Calculated results with some random noise added

4H-SiC (P63mc), complex of a N atom occupying a C site and Si in place of one C atom | approximate HSE06 | binding energy (positive if they attract) (N_C(+1) + Si_C(0) + 2 e⁻ → N_C–Si_C(-1)) 0.15 eV
monoclinic HfO2 (P21/c), O_i interstitial beside titanium substituting for hafnium | approximate HSE06 | transition level above valence band (-2/-3) 4.28 eV
Hf0.5Zr0.5O2 in hafnia's polar orthorhombic form, with Hf and Zr in alternate (001) planes, Ga_Hf-Y_Zr complex | approximate HSE06 | location of ε(0/-2) above the valence band edge 1.5 eV